{"compound": "monolayer SnSe contacted by PdBi2", "method": "ML-r²SCAN+rVV10 with HSE06 band edges", "remark": "this method failed a lab check", "electron injection barrier [eV]": 0.60}
{"compound": "triclinic Pd2GaF8", "space_group": "P-1", "method": "ML-HSE06 hybrid DFT", "predicted bandgap [eV]": 1.76}